Surrogate-model predictions

wurtzite GaN, B at a Ga site paired with a Cu_Ga substitution | ML-HSE06 | binding energy for E_F pinned at the valence band's top 0.39 eV
rutile SnO2, chlorine interstitial paired with a Ni_i interstitial | ML-HSE06 | charge-conserving binding energy for Cl_i(+1) + Ni_i(+2) → Cl_i–Ni_i(+3) -0.41 eV
rutile (TiO2), In substituting for Ti immediately neighbouring substitutional Fe on the Ti site | ML-HSE06 | binding energy of the complex formed via Fe_Ti(+1) + In_Ti(0) → Fe_Ti–In_Ti(+1) 0.32 eV
GaAs [F-43m], Pd migration by the interstitial mechanism, zinc-blende, charge +2 | surrogate r2SCAN | migration barrier 0.62 eV
zinc-blende ZnS, complex of chlorine replacing a sulfur atom and a beryllium interstitial | estimated HSE06 | stabilization energy of the pair in Cl_S(+1) + Be_i(0) → Cl_S–Be_i(+1) 0.36 eV
CaF2 [Fm-3m], Si atom at an interstitial site [+4], fluorite-type | estimated r2SCAN | energy barrier for diffusion (excluding formation) 2.43 eV
HfZrO4 [Pc], complex of Sr on the Hf sublattice and In occupying one Zr site at nearest-neighbour separation, an ordered alloy | ML-predicted HSE06 (remark: shallow levels aren't counted) | thermodynamic 0/-1 level above the valence band 0.86 eV
4H-SiC, As_Si-Mg_Si complex | ML-estimated HSE06 (remark: shallow levels aren't counted) | transition level above valence band (+1/0) 0.31 eV
zinc-blende BAs, Sb(B) diffusing via V(B) with charge -1 | ML-predicted r2SCAN | migration enthalpy 4.02 eV
hexagonal La2O3, C on O's site next to Se on O's site | ML-predicted HSE06 | complex binding energy for total charge +6 1.25 eV
bixbyite Y2O3, Sr_Y bound to a nearest-neighbour Y vacancy carrying total charge -4 | surrogate r2SCAN | migration enthalpy 2.64 eV
cuprite Cu2O, copper atom at an interstitial site next to interstitial nickel | ML-estimated HSE06 | binding energy (positive if they attract) (Fermi level at the conduction band's bottom) 0.45 eV
In2O3, In-site Ta with an adjacent In vacancy with charge -1, bixbyite | estimated r2SCAN | migration enthalpy 3.18 eV
rock-salt MgO, C on Mg's site next to Re on Mg's site | ML-predicted HSE06 | stabilization energy of the pair in C_Mg(-2) + Re_Mg(-1) → C_Mg–Re_Mg(-3) 2.54 eV
rhombohedral LaAlO3, interstitially diffusing Ge carrying total charge +4 | surrogate r2SCAN | migration barrier 1.78 eV
monoclinic HfO2, In_Hf-Y_Hf complex | ML-estimated HSE06 (remark: shallow levels aren't counted) | 0/-2 level relative to the VBM 1.13 eV
bulk 2H-WS2, vacant W site as a nearest neighbour of Br at a site normally held by S | surrogate HSE06 | defect-pair binding energy for Br_S(+1) + v_W(-2) → Br_S–v_W(-1) 1.75 eV
α-Al2O3, nearest-neighbour configuration of Ca at a site normally held by Al and the Al_O substitutional defect | ML-HSE06 (remark: shallow levels aren't counted) | -1/-2 transition level relative to the CBM (downward) 2.5 eV
alpha-quartz SiO2, Ge on Si's site next to interstitial N | ML-estimated HSE06 | pair binding energy (Ge_Si(0) + N_i(+2) → Ge_Si–N_i(+2)) 0.15 eV
NiSi, Bi_Ni with a neighbouring V_Ni, orthorhombic | estimated r2SCAN | energy barrier for diffusion (excluding formation) 2.59 eV
β-Si3N4 [P63/m], nearest-neighbor pair of a Te_N substitution and As on the Si site | surrogate HSE06 | binding energy associated with As_Si(-3) + Te_N(-1) → As_Si–Te_N(-4) 1.24 eV
diamond cubic Si, interstitial C next to interstitial Cl | estimated HSE06 | pair binding energy (C_i(-1) + Cl_i(+1) → C_i–Cl_i(0)) 2.15 eV
zinc-blende SiGe [F-43m], S on the Ge site beside a P_Si substitution, an ordered alloy | ML-HSE06 (remark: shallow levels aren't counted) | transition level above valence band (+1/0) 0.99 eV
germanium, single Al atom replacing Ge immediately neighbouring Mg at a site normally held by Ge | ML-HSE06 (remark: shallow levels aren't counted) | ε(-1/-2) − E_V 0.3 eV
GaSb [F-43m], hafnium migration by the interstitial mechanism, zinc-blende, charge +4 | ML-estimated r2SCAN | migration enthalpy 1.67 eV
β-Ga2O3, Pd on interstitial sites in charge state +2 | estimated r2SCAN | migration barrier 0.84 eV
cubic diamond (C), nearest-neighbour pair of an extra Cl atom between lattice sites and the S_C substitutional defect | ML-HSE06 | complex binding energy for total charge -1 2.56 eV
wurtzite AlN, Fe_Al substitution next to Na substituting for Al | estimated HSE06 | charge-conserving binding energy for Fe_Al(0) + Na_Al(-2) → Fe_Al–Na_Al(-2) 0.26 eV
2H-WSe2, Al in place of one W atom paired with a Sr_W substitution | ML-HSE06 | binding energy of the pair in charge state -1 1.33 eV
CuAu-I ordered InGaAs2 [P-4m2], Sb_Ga substitutional defect with Ca substituting for Ga as its nearest neighbour, an ordered alloy | ML-predicted HSE06 | Fermi-level-dependent binding energy at the valence band's top 0.47 eV
ZnSe [F-43m], Nb_Zn bound to a nearest-neighbour Zn vacancy in the 0 charge state, zinc-blende | ML-estimated r2SCAN | hopping barrier for long-range diffusion 1.68 eV
monoclinic ZrO2, complex of N on the O site and substitutional Na on the Zr sublattice | surrogate HSE06 | complex binding energy, N_O(+4) + Na_Zr(-1) → N_O–Na_Zr(+3) 2.78 eV